According to ML-r²SCAN shifted to the HSE06 gap, Ba2Si5N8 [P21] has an absorption coefficient at 589 nm from direct transitions of 0.0 per μm.
At the ML-r²SCAN+rVV10 level, BiPbWO4F3 [P-1] shows an estimated Eg^dir (with SOC) of 3.35 eV.
According to ML-r²SCAN shifted to the HSE06 gap, Ca10(O2)(PO4)6 [P1] has a birefringence at 589 nm of 0.034.
At the ML-r²SCAN+U shifted to the HSE06 gap level, NiRe2O8 [C2/m] shows an absorption threshold for vertical transitions at α = 1 μm⁻¹ of 4.96 eV.
According to ML-r2SCAN, Au8Ga2Ge [C2/m] has a color coordinate L* of 88.5.
At the ML-r²SCAN with HSE06 band edges level, substitutional Er on the Ge site in GeMg2N4Si [P-42m, no. 111] (growth conditions most conducive to defect formation) (remark: further charges may be stable) shows a formation energy in the +1 charge state with the Fermi level at the valence band maximum of 3.16 eV.
At the ML-r²SCAN+rVV10 level, Ba4BiP2 [I4/m] shows an intensity reflection coefficient at 550 nm of 29.4 %.
At the ML-r2SCAN level, SrLuMnCu7P4 [P-421m] shows a luminous transmittance of a 10 nm thick film of 28.0 %.